Estimates for ideal, clean interfaces

Crystal	Functional	Work of separation (WoS) [J/m^2]
C2/m Sr2Ru3O10(10-1) on P63mc MoN(10-10)	surrogate r2SCAN+rVV10	3.7